According to ML-r2SCAN+rVV10, MgBeTe2 (P3m1, #156) (temp. 300 K) has a phonon thermal conductivity of the isotopically pure crystal of 16.5 W/mK.

According to ML-r²SCAN, Mg5Si6Te2P3 (P1, #1) has an average LTC at 300 K excluding isotope scattering, from r2SCAN Boltzmann transport calculations of 5.0 W/mK.

At the ML-r²SCAN level, MgNb2O3(PO4)2 (R-3c, #167) shows an average LTC at 300 K excluding isotope scattering, from r2SCAN Boltzmann transport calculations of 3.07 W/mK.

At the ML-r²SCAN level, lithium gadolinium double molybdate (LiGdMo2O8) (P212121, #19) (temp. 300 K) shows a phonon thermal conductivity of the isotopically pure crystal of 1.41 W/mK.